A fitted model's guesses for materials that may not exist

With ML-r2SCAN+rVV10, we obtain for a Pt$_3$Sn (111) contact to 1L-GaSe an unrelaxed separation energy per unit area of 0.61 J/m2.